Machine-learning estimates for materials that may not exist (not first-principles results).

Within ML-HSE, Li8NaCSe3 in Pm-3m is found to have a predicted band gap with spin-orbit coupling of 1.2 eV.
Within ML-HSE, RhAlMgO4 in P4_122 is found to have a predicted band gap with spin-orbit coupling of 3.8 eV.
Ti2TeH24N6Cl18 in P4/n was studied in ML-HSE, where its predicted band gap with spin-orbit coupling equals 2.9 eV.
Within ML-r²SCAN, Mn2CrAs4Pd4O20 in P-1 is found to have a predicted band gap with spin-orbit coupling of 0.4 eV.
Within ML-HSE06+D3, Ag2TeO3 in P21/c is found to have a predicted band gap with spin-orbit coupling of 3.1 eV.
Within ML-r²SCAN+rVV10, ZrU2Tl3Se6 in C2/m is found to have a predicted band gap with spin-orbit coupling of 0.0 eV.
Within ML-r²SCAN, HfAu8Al2 in C2/m is found to have a predicted band gap with spin-orbit coupling of 0.0 eV.
CrCsP2S7 in C2 was studied in ML-r²SCAN, where its predicted band gap with spin-orbit coupling equals 2.1 eV.